Surrogate-model predictions

[ML-HSE] diamond cubic Si (Fd3̄m), complex of the vacancy and a Co interstitial defect (V(Si)–Coᵢ) (remark: shallow levels aren't counted): acceptor ionization energy (0/-) = 0.68 eV
[surrogate HSE] quartz (SiO₂) (P3₂21), complex of a substitutional F impurity at the O site and a Cu interstitial defect (F(O)–Cuᵢ) (remark: shallow levels aren't counted): (3+/2+) defect level above the top of the valence band = 0.61 eV
[ML-HSE] α-Al₂O₃ (R3̄c), complex of a substitutional Ga impurity at the Al site and a substitutional Ta impurity at the Al site (Ga(Al)–Ta(Al)) (remark: shallow levels aren't counted): acceptor ionization energy (0/-) = 6.76 eV
[ML-estimated HSE] monoclinic HfO2 (P21/c), K on Hf's site next to N on O's site (remark: shallow levels aren't counted): (+/0) defect level above the top of the valence band = 1.98 eV